Estimates for ideal, clean interfaces

Fd-3m SrPd2 (111)/Pm-3m ThRh3 (100) interface by ML-predicted r2SCAN+rVV10 → work of separation 2.6 J/m²
Fddd titanium disilicide (111)/Pm-3m HfIr3 (100) interface by ML-predicted r2SCAN+rVV10 → work of separation 5.5 J/m²
Fm-3m potassium chloride (110)/P3121 beryllium fluoride (10-11) interface by ML-predicted r2SCAN+rVV10 → work of separation 0.8 J/m²
I4/m Ti4O5 (100)/Fm-3m tantalum carbide (100) interface by ML-predicted r2SCAN+rVV10 → work of separation 2 J/m²
Fm-3m Cu(100) on Pm-3m RbAu(100) by ML-predicted r2SCAN+rVV10 (remark: this method failed a lab check: work of separation) → work of separation 1.5 J/m²
P63/mmc cobalt (0001)/Fm-3m cesium fluoride (110) interface by ML-predicted r2SCAN+rVV10 (remark: this method failed a lab check: work of separation) → work of separation 0.4 J/m²
I-42d zinc cyanamide (110)/I4/mmm strontium orthotitanate (110) interface by ML-predicted r2SCAN+rVV10 → work of separation 1.1 J/m²
R3m nickel(II) sulfide (11-20)/P63/mmc BaAgP (10-10) interface by ML-predicted r2SCAN+rVV10 (remark: this method failed a lab check: work of separation) → work of separation 1 J/m²